RaAlO2H2F3 (P-1) was studied in ML-HSE06, where its electronic contribution to the dielectric constant equals 2.38. amorphous Ta67Mg19Zr14 oxynitride with 52% N was studied in ML-r²SCAN+rVV10 (remark: a learned potential made the glass), where its Young modulus equals 141 GPa. Within ML-r²SCAN+rVV10, Sb2TeH6BrN3O (C2/c) is found to have an effective hole mass of 1.46 m_0. amorphous Ga61Y25Al14 oxide was studied in ML-r²SCAN+rVV10 (remark: a learned potential made the glass), where its mass density ρm equals 4.93 g/cm^3.